Machine-learning estimates, not calculations

[ML-HSE06] β-Ga2O3, complex of C in place of one O atom and Fe in place of one Ga atom (remark: shallow levels aren't counted): position of the +3/0 level above the VBM = 2.5 eV